Please note that all values here are machine-learned estimates of the indicated method's results, not actual calculations or measurements. Some random noise has been added.

For an interface holding P at 11.8 atoms per nm² between Sr(111) and TaN-ended Ta2N(-12-11) (ε-Fe2N structure) (remark: not checked against measurements), the ML-r2SCAN separation energy per unit area (after relaxation, impurity kept on the side that minimizes the energy) is about 2.46 J/m2.
In the ML-HSE06 description of silicon with interstitial Hf sitting right next to N on the Si sublattice, the pair binding energy (energy of the isolated neutral defects minus that of the neutral pair) is about 2.04 eV.
The short answer is that the ML-HSE06 neutral complex binding energy for a single Sc atom replacing Si and P at a site normally held by Si in adjacent positions in the SiGe (F-43m) lattice is 1.09 eV.
If ML-r2SCAN is used for the TiN(001)-on-TiSi2(001) (C49 structure) interface carrying H at 5.3 atoms per nm² (remark: not checked against measurements), the resulting relaxed separation work (lower of the values for leaving the impurity on the film or on the substrate) is about 0.6 J/m².
